Estimated by a model fitted to DFT

Crystal	Symmetry	System	Theory	Remark	Result
ZrO₂	P4₂/nmc	Wᵢ migration, tetragonal, 2+ charge state	ML-r2SCAN	-	migration barrier 2.13 eV
zinc-blende GaAs	F-43m	Ba on Ga's site next to Cu on Ga's site	surrogate HSE06	shallow levels aren't counted	(-2/-1) double acceptor level above the valence band 0.75 eV